Machine-learning estimates, not calculations

We ran ML-HSE06 on the S_Ge-Zn_Ge complex in germanium and found that its binding energy in the neutral charge state is 2.47 eV.
We ran surrogate HSE06 on Re on Hf's site next to Si on Hf's site in polar orthorhombic HfO2 and found that its defect-pair binding energy for Re_Hf(+3) + Si_Hf(+1) → Re_Hf–Si_Hf(+4) is 0.14 eV.
We ran surrogate HSE06 on one F atom in place of a host O atom paired with S substituting for O at nearest-neighbour distance in monoclinic ZrO2 (space group P21/c) and found that its binding energy of the neutral pair is 0.32 eV.
When Sn on Ti's site next to a vacancy of Ti in anatase TiO2 is calculated with ML-estimated HSE06, the binding energy (attraction positive) for Sn_Ti(0) + v_Ti(-4) → Sn_Ti–v_Ti(-4) is 0.13 eV.